Estimates, from a fitted model

Columns: ML-estimated index n; ML-estimated total thermal conductivity [W m⁻¹ K⁻¹]; ML-estimated modulus of elasticity [gigapascals]; ML-estimated static dielectric constant ε_s
Si3S2O2F4 = 1.5, 2.43, 24.5, 4.3
Gd6AlIn3O15 = 2.0, 2.98, 155, 14
In2Co3Si3O12 = 1.9, 3.93, 187, 10
RbCuF3 = 1.6, 2.03, 69, 7.0
LiCu2FeI2O3 = 2.7, 2.27, 48.8, 10
CaCl2O6 = 1.5, 2.21, 32.5, 5.4
Rb12Na2Zn5Cl6O9 = 1.6, 0.86, 33.8, 7.8
LiTa0.4Nb0.6O3 = 2.2, 3.65, 181, 42